Estimates, from a fitted model

Columns: ML-estimated enthalpy of formation from the elements [eV per atom]; ML-estimated highest Raman-active frequency [meV]; ML-estimated Debye temperature [K]; ML-estimated polycrystalline bulk modulus [GPa]
HBaF3 -3.25, 200, 254, 37
MoO4 -1.35, 130, 239, 19
Nb2S -0.75, 48, 368, 160
KTbHo4O8 -3.66, 84, 387, 130
Ca3Hg2 -0.48, 21, 182, 34
SrY2Se4 (space group Pnma) -2.22, 27, 246, 57
MgBeF4 -3.73, 100, 570, 70
Mn3C2S5 -0.49, 120, 298, 44
Ag4GeTe2O10 (space group Fddd) -0.95, 100, 266, 90
CdRh4 0.01, 29, 339, 210
CeP5 -0.68, 60, 328, 50
Sc5S3 -1.65, 42, 417, 90
W5Cl24 -0.90, 54, 152, 15
GaOF -2.61, 95, 527, 130
PO2 -2.17, 170, 350, 25
BeGa2O4 -2.52, 110, 670, 210
Lu2GeS5 -1.59, 50, 269, 64
Fe1.82Cr1.18O4 -1.97, 82, 524, 170
FeZrO3 -2.81, 85, 491, 160
Zn2Br -0.54, 28, 186, 29
Eu4F6O -3.93, 45, 292, 73
V1.47Nb0.53SeC -0.71, 80, 423, 160
VCl -1.16, 37, 265, 35
Ti2Fe3Si0.92Ge0.08 -0.57, 52, 515, 180